{"compound": "Hg2Pt3O8", "space_group": "R-3m", "method": "ML-r2SCAN+U shifted to the HSE06 gap", "photovoltaic efficiency limit of a 0.5 μm film from direct optical transitions [%]": 7.2}
{"compound": "MgAlSbSe", "space_group": "Pca21", "method": "ML-r2SCAN+rVV10 shifted to the HSE06 gap", "photovoltaic efficiency limit of a 0.5 μm film from direct optical transitions [%]": 8.5}
{"compound": "Ba2YbRuO6", "space_group": "P21/c", "method": "ML-r2SCAN shifted to the HSE06 gap", "photovoltaic efficiency limit of a 0.5 μm film from direct optical transitions [%]": 5.7}
{"compound": "Na2ZnGe", "space_group": "F-43m", "method": "ML-r2SCAN shifted to the HSE06 gap", "photovoltaic efficiency limit of a 0.5 μm film from direct optical transitions [%]": 3.8}
{"compound": "AuPbKF6", "space_group": "P-1", "method": "ML-r2SCAN shifted to the HSE06 gap", "photovoltaic efficiency limit of a 0.5 μm film from direct optical transitions [%]": 1.1}
{"compound": "K15Rb5Tl4Se16", "space_group": "Pmmn", "method": "ML-r2SCAN+rVV10 shifted to the HSE06 gap", "photovoltaic efficiency limit of a 0.5 μm film from direct optical transitions [%]": 21.0}
{"compound": "RbBi2Cl7", "space_group": "I212121", "method": "ML-r2SCAN shifted to the HSE06 gap + spin-orbit coupling", "photovoltaic efficiency limit of a 0.5 μm film from direct optical transitions [%]": 3.7}
{"compound": "Cs2VI5", "space_group": "Cm", "method": "ML-r2SCAN+U+rVV10 shifted to the HSE06 gap", "photovoltaic efficiency limit of a 0.5 μm film from direct optical transitions [%]": 16.8}
{"compound": "C4SF4", "space_group": "Pc", "method": "ML-r2SCAN+rVV10 shifted to the HSE06 gap", "photovoltaic efficiency limit of a 0.5 μm film from direct optical transitions [%]": 0.0}
{"compound": "SiBr3F", "space_group": "Pnma", "method": "ML-r2SCAN shifted to the HSE06 gap", "photovoltaic efficiency limit of a 0.5 μm film from direct optical transitions [%]": 0.0}
{"compound": "Na2MgCdCoF9", "space_group": "P-42m", "method": "ML-r2SCAN shifted to the HSE06 gap", "photovoltaic efficiency limit of a 0.5 μm film from direct optical transitions [%]": 0.0}
{"compound": "CaMgAl4O8", "space_group": "R3m", "method": "ML-r2SCAN shifted to the HSE06 gap", "photovoltaic efficiency limit of a 0.5 μm film from direct optical transitions [%]": 0.0}